Approximate values: calculated results with some random noise added.

Here the binding energy of the complex (isolated defects minus complex) for Ga$_{In}^{0}$ + Mo$_{In}^{+2}$ ⇌ (Ga$_{In}$-Mo$_{In}$)$^{+2}$ for the (Ga$_{In}$ + Mo$_{In}$) complex in bixbyite indium oxide is given by approximate DFT-r2SCAN as about -0.11 eV.
The approximate r2SCAN+rVV10 with HSE06 band edges value of the conduction band offset E$_c$(HfO$_2$) − E$_c$(RuAs$_2$) for a film of cubic HfO$_2$(111) on orthorhombic RuAs$_2$(010) is about 2.70 eV.
System: substitutional Mn on the Al, Ga or In site at the In$_{0.5}$Al$_{0.5}$As/In$_{0.5}$Ga$_{0.5}$As(001) heterointerface (incorporated dose: 1.44x10^14 at/cm2); functional: approximate DFT-r2SCAN; segregation energy E$_{seg}$ from the In$_{0.5}$Ga$_{0.5}$As interior: about 0.05 eV.
Question: For N_Ge or N_Si at the Si$_{0.75}$Ge$_{0.25}$/Si(001) interface (incorporated dose: 1.69x10^14 at/cm2) (remark: another sort of site lies lower; the alloy is an ordered stand-in; a nearly equal site gives another shift), what is the energy on the substitutional site in the first atomic layer of Si relative to the main interface site in approximate DFT-r2SCAN? Answer: about 0.10 eV.
With approximate PBE0, the (−1/0) CTL above the VBM for Cl$_{O}$ in monoclinic zirconia (No. 14) is 5.60 eV.
Result for the (C$_{Si}$ + P$_{Ge}$) complex in zinc-blende Si$_{0.5}$Ge$_{0.5}$ (chemically ordered alloy) (remark: C_Si–P_Ge(+1) can rearrange into a lower defect; C_Si–P_Ge(0) can rearrange into a lower defect), approximate DFT-r2SCAN level, (0/+1) CTL above the VBM: about 0.5 eV.
Note on the (Ga$_{As}$ + Si$_{As}$) complex in ZB gallium arsenide: binding energy of the complex (isolated defects minus complex) for neutral pair from neutral constituents with approximate DFT-HSE06 is about 0.58 eV.
In approximate PBE0, the binding energy of the complex (isolated defects minus complex) for Sn$_{In}^{+1}$ + W$_{In}^{+3}$ ⇌ (Sn$_{In}$-W$_{In}$)$^{+4}$ associated with the (Sn$_{In}$ + W$_{In}$) complex in IGZO (No. 10, chemically ordered alloy) (remark: Sn_In–W_In(+4) may not be converged; W_In(+3) may not be converged) is -0.99 eV.
In this work, the E(d = 4.03 Å) − E(nearest pair) for q = -2 (lowest found) for the (F$_{O}$ + V$_{In}$) complex in c-indium oxide at the approximate DFT-r2SCAN level is 0.9 eV.
With approximate DFT-HSE06, the binding energy of the complex (isolated defects minus complex) for neutral pair from neutral constituents for the (F$_{O}$ + Mg$_{Ga}$) complex in β-gallium oxide is 3.91 eV.
